Surrogate-model predictions

With ML-estimated r²SCAN+rVV10, we obtain for the BaB2Se6(001)/rhombohedral BaTiO3(11-20) interface a work of separation of 0.5 J/m².

With ML-estimated r²SCAN+rVV10, we obtain for the Cr(111)/TiTc(100) interface a work of separation of 5.25 J/m².

With ML-estimated r²SCAN+rVV10, we obtain for the Ba3SiO5(001)/Gd3NbO7(010) interface a work of separation of 1.69 J/m².

Calculations on the NaInS2(10-14)/Cu2GeS3(010) interface with ML-estimated r²SCAN+rVV10 yield a work of separation of 0.55 J/m².

Calculations on the Ti5Si3(0001)/NaTmS2(0001) interface with ML-estimated r²SCAN+rVV10 (remark: this method failed a lab check: work of separation) yield a work of separation of 1.52 J/m².

Calculations on Pm-3m TbHg(111) on I-42d ZnCN2(100) with ML-estimated r²SCAN+rVV10 (remark: this method failed a lab check: work of separation) yield a work of separation of 2.06 J/m².

Calculations on a Cu3Au(111)/MoO2(010) stack with ML-estimated r²SCAN+rVV10 (remark: this method has passed no lab check, and failed one on pairs that react) yield a work of separation of 1.09 J/m².

Calculations on the VB(010)/IrGe(001) interface with ML-estimated r²SCAN+rVV10 yield a work of separation of 4.65 J/m².

With ML-estimated r²SCAN+rVV10, we obtain for the Ti2N(210)/La10Si8O3(10-10) interface a work of separation of 2.62 J/m².

With ML-estimated r²SCAN+rVV10, we obtain for the Co2Al9(001)/CuAu3(100) interface a work of separation of 3.69 J/m².

With ML-estimated r²SCAN+rVV10, we obtain for the Sb2Te(0001)/CoPt(001) interface a work of separation of 2.32 J/m².

With ML-estimated r²SCAN+rVV10, we obtain for the Pd3Te2(010)/MgGeP2(110) interface (remark: this method failed a lab check: work of separation) a work of separation of 1.15 J/m².

With ML-estimated r²SCAN+rVV10, we obtain for the V2AlC(0001)/NdZn(100) interface a work of separation of 3.5 J/m².

Calculations on P-6m2 MoP(10-11) on I4/mmm HfH2(101) with ML-estimated r²SCAN+rVV10 yield a work of separation of 3.25 J/m².

With ML-estimated r²SCAN+rVV10, we obtain for the Au(111)/Mo3B2(110) interface a work of separation of 3.66 J/m².

Calculations on the CuSe2(010)/VTc(110) interface with ML-estimated r²SCAN+rVV10 yield a work of separation of 3.05 J/m².

With ML-estimated r²SCAN+rVV10, we obtain for the Co2MnSi(110)/PrB6(111) interface a work of separation of 2.66 J/m².

With ML-estimated r²SCAN+rVV10, we obtain for the V3S(100)/Nb2B3(010) interface a work of separation of 4.58 J/m².

Calculations on P-3m1 SrMg2As2(0001) on Pnma La2TiO5(001) with ML-estimated r²SCAN+rVV10 yield a work of separation of 1.47 J/m².

Calculations on Fm-3m Ir(111) on P21/m Pt6Si5(001) with ML-estimated r²SCAN+rVV10 yield a work of separation of 4.62 J/m².

With ML-estimated r²SCAN+rVV10, we obtain for Im-3m Ta(110) on Pm-3m Fe4N(100) a work of separation of 5.3 J/m².

Calculations on the YbIn(100)/Mo2N(001) interface with ML-estimated r²SCAN+rVV10 yield a work of separation of 2.56 J/m².

With ML-estimated r²SCAN+rVV10, we obtain for F-43m NiMnSb(100) on Pm-3m ThRh3(110) a work of separation of 4.13 J/m².

Calculations on the Bi2GeO5(100)/Sr3V2O8(01-15) interface with ML-estimated r²SCAN+rVV10 yield a work of separation of 1.16 J/m².

Calculations on the Ta(111)/Ti2GaC(0001) interface with ML-estimated r²SCAN+rVV10 yield a work of separation of 4.01 J/m².

Calculations on the MoO3(100)/Dy2O2Te(102) interface with ML-estimated r²SCAN+rVV10 yield a work of separation of 0.9 J/m².

With ML-estimated r²SCAN+rVV10, we obtain for the MgF2(101)/KLaTe2(0001) interface a work of separation of 0.21 J/m².

Calculations on the LaMg3(100)/HoS(100) interface with ML-estimated r²SCAN+rVV10 yield a work of separation of 1.38 J/m².

Calculations on the NdB6(111)/BaAg2(011) interface with ML-estimated r²SCAN+rVV10 yield a work of separation of 1.06 J/m².

Calculations on the TmMg(110)/ilmenite-type CaSnO3(01-12) interface with ML-estimated r²SCAN+rVV10 (remark: this method failed a lab check: work of separation) yield a work of separation of 2.85 J/m².

Calculations on the Pb(110)/Ba3P2O8(0001) interface with ML-estimated r²SCAN+rVV10 (remark: this method failed a lab check: work of separation) yield a work of separation of 0.37 J/m².

Calculations on the Ti2GaN(0001)/Cu3Al(001) interface with ML-estimated r²SCAN+rVV10 yield a work of separation of 4.12 J/m².